# Properties predicted by machine learning for real and hypothetical materials

At the ML-r2SCAN level, Mg₂Ir₂Al in P4/mbm shows a heat of formation of -0.53 eV atom⁻¹.